Machine-learning estimates, not calculations

{"compound": "Fd-3m C(110) on R-3m RbNdSe2(10-14)", "method": "ML-estimated r2SCAN+rVV10", "work of separation per unit area [J m-2]": 0.82}
{"compound": "P(010) (Cmce) deposited on BAsO4(100) (I-4)", "method": "ML-estimated r2SCAN+rVV10", "work of separation per unit area [J m-2]": 0.25}